# Neural-network predictions for materials that may not exist

ML-DFT-r2SCAN run on MgGeO2 (No. 156), (Mg_Ge + Ge_Mg) defect complex, charge: 0 finished: formation energy of a close antisite pair = 1.4 eV
ML-DFT-r2SCAN run on AgFeRh4S8 (silver iron rhodium sulfide) (No. 216), (Ag_Fe + Fe_Ag) defect complex, charge: 0 finished: formation energy of a close antisite pair = 0.6 eV
ML-DFT-r2SCAN run on Y2WO6 (yttrium tungsten oxide) (No. 41), (Y_W + W_Y) defect complex, charge: 0 finished: formation energy of a close antisite pair = 2.7 eV
ML-DFT-r2SCAN run on Sn3PoSeO10 (No. 2), (Sn_Po + Po_Sn) defect complex, charge: 0 finished: formation energy of a close antisite pair = 1.6 eV
ML-DFT-r2SCAN run on LiGaO2 (lithium gallium oxide) (No. 166), (Li_Ga + Ga_Li) defect complex, charge: 0 finished: formation energy of a close antisite pair = 1.7 eV
ML-DFT-r2SCAN run on intermetallic Ba2CuGa3Y4 (No. 115), (Cu_Ga + Ga_Cu) defect complex, charge: 0 finished: formation energy of a close antisite pair = 0.0 eV
ML-DFT-r2SCAN run on BaSr2GaO4Cl (No. 140), (Ba_Sr + Sr_Ba) defect complex, charge: 0 finished: formation energy of a close antisite pair = 0.9 eV
ML-DFT-r2SCAN run on Pa6C3Te2 (No. 12), (Te_Pa + Pa_Te) defect complex, charge: 0 finished: formation energy of a close antisite pair = 4.8 eV
ML-DFT-r2SCAN run on intermetallic Sr2Rh7 (No. 166), (Sr_Rh + Rh_Sr) defect complex, charge: 0 finished: formation energy of a close antisite pair = 2.6 eV
ML-DFT-r2SCAN run on intermetallic Zr2Pd3Hg (No. 99), (Zr_Pd + Pd_Zr) defect complex, charge: 0 finished: formation energy of a close antisite pair = 2.2 eV
ML-DFT-r2SCAN run on intermetallic YAl3 (No. 221), (Al_Y + Y_Al) defect complex, charge: 0 finished: formation energy of a close antisite pair = 3.2 eV
ML-DFT-r2SCAN run on MgPbN2 (magnesium lead nitride) (No. 33), (Mg_Pb + Pb_Mg) defect complex, charge: 0 finished: formation energy of a close antisite pair = 0.9 eV
ML-DFT-r2SCAN run on Mg2CoScO6 (magnesium cobalt scandium oxide) (No. 14), (Co_Sc + Sc_Co) defect complex, charge: 0 finished: formation energy of a close antisite pair = 0.9 eV
ML-DFT-r2SCAN run on intermetallic Nb8Ni (No. 139), (Ni_Nb + Nb_Ni) defect complex, charge: 0 finished: formation energy of a close antisite pair = 0.6 eV
ML-DFT-r2SCAN run on EuBi2O4Cl (No. 123), (Eu_Cl + Cl_Eu) defect complex, charge: 0 finished: formation energy of a close antisite pair = 4.7 eV
ML-DFT-r2SCAN run on GdRhO3 (gadolinium rhodium oxide) (No. 62), (Gd_Rh + Rh_Gd) defect complex, charge: 0 finished: formation energy of a close antisite pair = 3.0 eV
ML-r2SCAN+U run on NiAlF5 (nickel aluminum fluoride) (No. 63), (Al_Ni + Ni_Al) defect complex, charge: 0 finished: formation energy of a close antisite pair = 1.4 eV
ML-DFT-r2SCAN run on intermetallic ZnSc4Al5 (No. 123), (Sc_Zn + Zn_Sc) defect complex, charge: 0 finished: formation energy of a close antisite pair = 1.1 eV
ML-DFT-r2SCAN run on SrScZrN3 (P2/c), Sc and Zr on each other's sites, charge: 0 finished: formation energy of a close antisite pair = 0.0 eV
ML-DFT-r2SCAN run on intermetallic DyPdPb (No. 189), (Pb_Pd + Pd_Pb) defect complex, charge: 0 finished: formation energy of a close antisite pair = 1.4 eV
ML-r2SCAN+rVV10 run on CsScTe2 (R-3m), Cs and Sc on each other's sites, charge: 0 finished: formation energy of a close antisite pair = 3.5 eV
ML-DFT-r2SCAN run on FeGa2Al (P2/m), Fe and Al on each other's sites, charge: 0 finished: formation energy of a close antisite pair = 2.1 eV
ML-DFT-r2SCAN run on intermetallic CrAu4Zn3 (No. 166), (Zn_Au + Au_Zn) defect complex, charge: 0 finished: formation energy of a close antisite pair = 0.1 eV
ML-DFT-r2SCAN run on Ca2Cu2OI5 (No. 12), (Ca_I + I_Ca) defect complex, charge: 0 finished: formation energy of a close antisite pair = 3.7 eV